All results below come from a machine-learned surrogate that estimates what the named method would give; none is a calculation or measurement. Some random noise has been added.

Using surrogate HSE06, we find that the binding energy for neutral defects (energy released on pairing) for interstitial Cu next to interstitial Ti in anatase TiO2 (I41/amd) is about -0.4 eV.
If surrogate HSE06 is used for a single Sn3SeV defect in Ge (remark: all defects neutral), the resulting total binding energy is about 3.86 eV.
Checked the surrogate r2SCAN best-site segregation energy (interface minus semiconductor interior) for a substitutional Zn atom at the interface of silicon(111) with an overlayer of cobalt disilicide (fluorite type) (remark: an idealized interface) and got -1.5 eV.
For a system consisting of Be on Ge's site next to interstitial Mo in diamond-cubic Ge (Fd-3m), the surrogate HSE06 binding energy for neutral pair from neutral constituents (energy released on pairing) is 1.85 eV.
